Machine-learning estimates, not calculations

CaMg2Bi2(0001) [P-3m1] with a CuAl(10-1) [C2/m] overlayer / ML-r2SCAN+rVV10 (remark: this method failed a lab check: work of separation) / ideal work of separation 1.58 J/m^2
NbRu(111) [P4/mmm] with a W2B(211) [I4/mcm] overlayer / ML-r2SCAN+rVV10 / ideal work of separation 5.31 J/m^2
TiN(001) on NaCl(110) (rock salt structure) / ML-r2SCAN+rVV10 (remark: this method failed a lab check: a work of adhesion's change between two substrates) / ideal work of separation 0.43 J/m^2
Fddd TiGe2(010) on Fd-3m LaMg2(100) / ML-r2SCAN+rVV10 / ideal work of separation 2.45 J/m^2